These calculated values have been blurred a little, so none is exact

Task: estimate the approximate r2SCAN meta-GGA result for vacancy-assisted diffusion of substitutional vanadium on Rh sites in Rh (Fm-3m, cubic) (fcc).
Answer: three-dimensional migration energy 1.79 eV

Task: estimate the approximate HSE06 hybrid DFT result for the Ba-Ca pair (Ba_{Hf}–Ca_{Hf}) in baddeleyite-type HfO2 (remark: the host may rearrange around Ba_Hf–Ca_Hf(+1); a lower state of Ba_Hf–Ca_Hf(+1) may be missing; the host may rearrange around Ba_Hf–Ca_Hf(0)).
Answer: trap level Et − Ev (+/0) 0.75 eV

Task: estimate the approximate HSE06 hybrid DFT result for the Be-Ca pair (Be_{Ga}–Ca_{Ga}) in alpha-GaN (remark: the host may rearrange around Be_Ga–Ca_Ga(+1)).
Answer: trap depth Ec − Et (+/0) 2.51 eV

Q: What does approximate HSE06 hybrid DFT give for the C-vacancy pair (C_{Si}–Va_{Si}) in beta-Si3N4 (P63/m, hexagonal) (remark: C_Si–v_Si(+2) can rearrange into a lower defect; the host may rearrange around C_Si–v_Si(+2); C_Si–v_Si(+1) can rearrange into a lower defect; the host may rearrange around C_Si–v_Si(+1); C_Si–v_Si can rearrange into a lower defect)?
A: The trap level Et − Ev (2+/+) is -0.44 eV.

Task: estimate the approximate r2SCAN meta-GGA result for Si_{i} migration in BeO (P63mc, hexagonal) (wurtzite, +4 charge state) (remark: In r2SCAN another form that isn't compact lies up to 0.5 eV below the one that the barrier counts from).
Answer: 2D migration barrier in the (0 0 1) plane 2.82 eV

Q: What does approximate HSE06 hybrid DFT give for Si on Al's site next to a vacancy of Al in α-Al2O3 (R-3c) (remark: Si_Al–v_Al(-4) may not be converged; Si_Al–v_Al can rearrange into a lower defect)?
A: The trap level Et − Ev (2-/4-) is 8.52 eV.

Q: What does approximate HSE06 hybrid DFT give for the N-H pair (N_{O}–H_{i}) in rhombohedral perovskite AlLaO3?
A: The pair binding energy (> 0 is attractive) for (N_{O}–H_{i})^5+ from N_{O}^4+ + H_{i}^+ is -0.6 eV.

Task: estimate the approximate HSE06 hybrid DFT result for the C-Mg pair (C_{Si}–Mg_{Si}) in 4H-SiC.
Answer: pair binding energy (> 0 is attractive) for neutral defects 0.57 eV